README: all listed values are machine-learned estimates of what the stated method would give and should not be cited as calculations or measurements. Some random noise has been added.

For the relaxed separation work (lower of the values for leaving the impurity on the film or on the substrate) for Ag (111)/OsB2 (210) with 5.0e14 atoms/cm² of titanium between film and substrate (remark: not checked against measurements), the estimated DFT-r2SCAN value is 2.2 J/m2.
When Bi (0001) bonded to YVO4 (100) with 3.7e14 atoms/cm² of aluminum in between (remark: not checked against measurements) is treated with estimated DFT-r2SCAN, the work of adhesion (energy per area to part the interface into relaxed surfaces, leaving the impurity where the energy is lower) is 0.8 J/m2.
Q: What is the estimated r2SCAN+rVV10 interfacial work of separation (both surfaces relaxed, impurity retained by the one that binds it more strongly) for the TiN (001)/VB (111) stack with 6.7e14 chromium atoms per square centimetre between the layers (remark: this method has passed no lab check, and failed one on pairs that react)? A: 2.75 J/m2.
Using estimated DFT-r2SCAN, we find that the relaxed work of separation for the Cr (110)-on-C-terminated WC (0001) interface carrying fluorine at an areal density of 6.2 nm^-2 (remark: not checked against measurements) is about 4.1 J/m2.
Within estimated r2SCAN+rVV10, the relaxed separation work for the interface between Mo (110) and C-terminated W2C (110) containing 1.1e15 chlorine atoms per square centimetre (remark: this method has passed no lab check, and failed one on pairs that react) comes to 1.1 J/m2.
The relaxed work of separation (impurity left on the energetically preferred surface) for Pt3Sn (111) in contact with MgF2 (101) across an interface containing 5.9e14 atoms/cm² of fluorine (remark: not checked against measurements), according to estimated DFT-r2SCAN, is about 0.7 J/m2.
Density functional theory with estimated DFT-r2SCAN puts the relaxed work of separation for a layer of Cd (0001) on a substrate of β-gallia-type Al2O3 (100) with sulfur at 6.1 atoms per nm² sandwiched between them (remark: not checked against measurements) at 0.2 J/m2.
The interfacial work of separation for LaGaO3 (010) coated with Ag (111), with 8.8 carbon atoms per square nanometre at the boundary (remark: this method failed a lab check: a work of adhesion's change between two substrates), according to estimated r2SCAN+rVV10, is 0.4 J/m2.
For Au (111)/AlF3 (11-20) with silicon at a dose of 9.4e14 cm^-2 between film and substrate (remark: this method failed a lab check: a work of adhesion's change between two substrates), the estimated r2SCAN+rVV10 relaxed work of adhesion is about 0.30 J/m2.
Property: relaxed work of separation (impurity left on the energetically preferred surface); system: Ga (010) on Y2O3 (110) with hydrogen impurities at 7.6e14 cm⁻² where the two meet (remark: not checked against measurements); estimated DFT-r2SCAN value: 0.6 J/m2.
